Estimates from a network trained on simulations for possibly hypothetical materials (not first-principles results).

Tl2In14Sb7P8N [I-42d] | ML-r²SCAN | predicted least direct gap with spin-orbit coupling: 0.07 eV
Sc4Sb6Te10S5 [Pm] | ML-GW (G0W0 from r2SCAN) | predicted least direct gap with spin-orbit coupling: 0.98 eV
RbBaCdBr5 [C2/c] | ML-HSE06 | predicted least direct gap with spin-orbit coupling: 4.44 eV
Sr2HfTiN4 [P4mm] | ML-r²SCAN | predicted least direct gap with spin-orbit coupling: 1.26 eV
Rb2CeAg2Te4 [C2/m] | ML-r2SCAN+rVV10 | predicted least direct gap with spin-orbit coupling: 0.24 eV
RaHBr [P4/nmm] | ML-r2SCAN+rVV10 | predicted least direct gap with spin-orbit coupling: 3.70 eV
Cs3CdTe4O2 [P1] | ML-HSE06 | predicted least direct gap with spin-orbit coupling: 1.36 eV
RbTl2I3 [Immm] | ML-r2SCAN+rVV10 | predicted least direct gap with spin-orbit coupling: 2.64 eV
BaAuSbSe3 [P21/m] | ML-HSE06 | predicted least direct gap with spin-orbit coupling: 0.95 eV
Mg8Nb3BRh2O20 [Cmmm] | ML-GW (G0W0 from r2SCAN) | predicted least direct gap with spin-orbit coupling: 3.67 eV
NdP3O9·3H2O [P-6] | ML-r²SCAN (remark: 4f levels left out) | predicted least direct gap with spin-orbit coupling: 6.14 eV
TeP2 [P21] | ML-HSE06 | predicted least direct gap with spin-orbit coupling: 1.17 eV
SAs2 [R-3m] | ML-HSE06 | predicted least direct gap with spin-orbit coupling: 1.01 eV
La2GeSe4 [P21/m] | ML-HSE06 | predicted least direct gap with spin-orbit coupling: 1.66 eV
Li4ZrTi3Ga4Pd4 [F-43m] | ML-HSE06 | predicted least direct gap with spin-orbit coupling: 1.25 eV
KTl2In3F12 [R-3m] | ML-HSE06 | predicted least direct gap with spin-orbit coupling: 5.49 eV